Estimated by a model fitted to DFT

Compound, Space group, Case, Theory, Remark, Result
monoclinic ZrO2, P21/c, Ga on Zr's site next to O on Zr's site, surrogate HSE06, -, binding energy (attraction positive) for Ga_Zr(0) + O_Zr(+2) → Ga_Zr–O_Zr(+2) 0.9 eV
hafnon (HfSiO4), -, one Cu atom in an interstitial position immediately neighbouring one Be atom in place of a host Hf atom, ML-estimated HSE06, -, binding energy (attraction positive) for Be_Hf(-1) + Cu_i(+2) → Be_Hf–Cu_i(+1) 3.49 eV
wurtzite GaN, P63mc, Y on Ga's site next to interstitial N, estimated HSE06, shallow levels aren't counted, ε(+3/+2) above the valence band maximum 0.09 eV
bixbyite In2O3, -, Be_In-Zr_In complex, ML-estimated HSE06, shallow levels aren't counted, (+2/+1) level measured from the valence band maximum 0.59 eV
monoclinic HfO2, -, "complex of Re in place of one Hf atom and an extra, interstitial Cu atom", ML-predicted HSE06, -, charge-conserving binding energy for Re_Hf(0) + Cu_i(+1) → Re_Hf–Cu_i(+1) 0.54 eV
cubic Sc2O3, Ia-3, vacancy of O next to interstitial Li, surrogate HSE06, -, binding energy (attraction positive) for v_O(+1) + Li_i(+1) → v_O–Li_i(+2) -0.17 eV
zinc-blende GaP, -, 1NN complex of a single Na atom replacing Ga with the N_i defect, ML-predicted HSE06, -, complex binding energy for total charge +1 1.24 eV
cubic BN, -, Ge on B's site next to S on N's site, estimated HSE06, shallow levels aren't counted, +2/0 thermodynamic level (from VBM) 3.98 eV